A fitted model's guesses for materials that may not exist

At the ML-r2SCAN+rVV10 level, 49.3In2O3·31.3TiO2·19.4WO3 glass (remark: a learned potential made the glass) shows a mass per unit volume of 6.43 g/cm^3.
At the ML-r2SCAN+rVV10 level, Hf0.42Si0.36Zr0.22O1.15N0.567 glass (remark: a learned potential made the glass) shows a mass per unit volume of 6.45 g/cm^3.